# Neural-network predictions for known or invented materials

ML-HSE06 hybrid DFT run on FrNa2F3 (I4/mmm) finished: estimated band gap = 7.21 eV
ML-r2SCAN with HSE06 band edges run on CaGa2O4 (Pna2_1, no. 33), Mg_Ga defect, growth conditions giving the lowest defect formation energy (remark: further charges may be stable) finished: defect formation energy E^f for a mid-gap Fermi level = 1.30 eV
ML-r2SCAN+rVV10 run on O15H20N4 (C2/m) finished: hole effective mass mp* = 24.0 m_e
ML-r2SCAN meta-GGA run on amorphous 67.7TiO2·28.1ZrO2·4.2Al2O3 (remark: a learned potential made the glass) finished: static k value = 26.5
ML-r2SCAN+rVV10 run on MnIr(110) (P4/mmm) on AlN(11-20) (P6_3mc) (remark: this method failed a lab check) finished: W_sep = 2.47 J/m^2
ML-HSE06+D3 run on MnO3Br (Cmc2_1, no. 36) finished: estimated band gap = 1.82 eV
ML-r2SCAN meta-GGA run on Ba2Pt3AgZr4 (C2/c, no. 15) finished: shear modulus = 24.4 GPa
ML-r2SCAN meta-GGA run on Rh (Fm-3m), dilute Cr solute finished: solution energy referenced to the solute's elemental chemical potential = -0.57 eV
ML-r2SCAN+rVV10 run on amorphous 62ZrO2·38MgO (remark: a learned potential made the glass) finished: mass per unit volume = 4.78 g/cm³
ML-r2SCAN+rVV10 run on 1L MoSi2N4 in contact with AuIn2(111) finished: ideal work of separation (unrelaxed) = 0.29 J/m^2
ML-r2SCAN+rVV10 run on Cs2Li2ThTe4 (C2/m, no. 12) finished: hole effective mass mp* = 1.08 m_e
ML-r2SCAN with hybrid band edges run on a-Si0.9Ga0.1O1.42N0.35/4H-SiC insulator-semiconductor interface (remark: a learned potential made the glass; this method failed a lab check) finished: ΔEc (barrier for electrons) = 2.21 eV